Estimates, from a fitted model

Table. ML-estimated enthalpy of formation [eV/atom].
Mo2Ni = -0.04
GdI = -1.27
Ga4Ca3S9 = -1.49
ZnNaN = -0.23
TiS3O8 = -1.71
Au2Si = -0.05
Mg16Ti = 0.01
MnB2O5 = -2.35